CuNi₂Ra₂ (space group P3̄m1, trigonal)
functional: ML-r2SCAN
plasma frequency: 3.00 eV

Ga₄Au₃PtY₂ (space group P4̄m2, tetragonal)
functional: ML-r2SCAN
formation energy: -0.75 eV per atom

Ir₃Er₂Ge(011̄2) surface (space group R3̄m, rhombohedral)
functional: ML-RPBE
adsorption energy of N by RPBE: -0.73 eV

Au₄MgSr₂Ge₃ (space group P4̄m2, tetragonal)
functional: ML-r2SCAN
bulk modulus: 77 GPa

V8Si3Te7 (space group Amm2), (011) surface
functional: ML-r2SCAN
surface energy: 0.26 J/m²

TaGdCa₂O₆ (space group I4₁/acd, tetragonal)
functional: ML-r2SCAN
hole mass: 2.38 m_e

Zn₂Ba₂O₅ (space group I4₁/amd, tetragonal)
functional: ML-r2SCAN
formation energy: -1.91 eV per atom

ZnK₄Sb₂P₃ (space group Pna2₁, orthorhombic)
functional: ML-r2SCAN and r2SCAN+rVV10
electronic permittivity: 6.51

BaSnO₃/SrSn₀.₅Hf₀.₅O₃ interface, coherently strained to (001)-oriented SrTiO₃
functional: an ML model of a dielectric-dependent hybrid + spin-orbit coupling
remark: this method failed a lab check
hole barrier from the first layer into the second: 0.04 eV

amorphous Ge₀.₁₆Te₀.₆₇Se₀.₁₇
functional: ML-r2SCAN
remark: a learned potential made the glass
static dielectric constant: 24.7

GeYF7 (space group P21)
functional: ML-r2SCAN+U and HSE06
static dielectric constant: 6.6

SrGa2F8 (space group C2/m), (401) surface
functional: ML-r2SCAN
ionization potential: 9.54 eV